compound & symmetry & case & theory & remark & (1+/0) level relative to the valence band maximum [eV] \\
\hline
CdSe & P63mc & F on Se's site & ML-HSE06 & further charges may be stable & 1.58 \\
tricalcium tungstate (Ca3WO6) & R-3, No. 148 & Eu at the Ca position & ML-HSE06 & further charges may be stable & 3.17 \\
BaSnF6 & R-3 & Al on Sn's site & ML-DD-RSH-CAM & further charges may be stable & 3.24 \\
B2Mg3N4 & P21/m, No. 11 & Ag at the Mg position & ML-r2SCAN with HSE06 band edges & further charges may be stable & 0.52 \\
copper tungsten sulfide (Cu2WS4) & I-42m, No. 121 & As at the S position & ML-r2SCAN+rVV10 with HSE06 band edges & further charges may be stable & 0.23 \\
vanadia (V2O5) & Pnma, No. 62 & interstitial H atom & ML-HSE06 & further charges may be stable & 2.62 \\
yttrium digermanate (Y2Ge2O7) & Fd-3m, No. 227 & Zr at the Y position & ML-r2SCAN with HSE06 band edges & further charges may be stable & 4.56 \\
CsMgP3O9 & P-6c2 & O vacancy & ML-r2SCAN with HSE06 band edges & further charges may be stable & 1.80 \\
CdMgSe2 & I-42d & In on Cd's site & ML-HSE06 & further charges may be stable & 2.54 \\
FGeK3Se3 & R-3c, No. 167 & O at the Se position & ML-HSE06 & further charges may be stable & 0.29 \\
Ta4Co5As5 & I-4 & V on As's site & ML-r2SCAN with HSE06 band edges & further charges may be stable & 0.80 \\
KO8ScSi2Sr2 & P-3m1, No. 164 & O vacancy defect & ML-HSE06 & further charges may be stable & 3.37 \\
MgGa2GeN4 & R3m & N vacancy & ML-r2SCAN with HSE06 band edges & further charges may be stable & 2.26 \\
phosphorus(V) nitride (P3N5) & C2/c, No. 15 & O at the N position & ML-DD-RSH-CAM & further charges may be stable & 3.67 \\
Al3Ge2Sb3 & R3m, No. 160 & Al vacancy defect & ML-r2SCAN with HSE06 band edges & further charges may be stable & 0.16 \\
As4Ga2Sr3 & C2/c, No. 15 & Si at the Ga position & ML-DD-RSH-CAM & further charges may be stable & 1.39 \\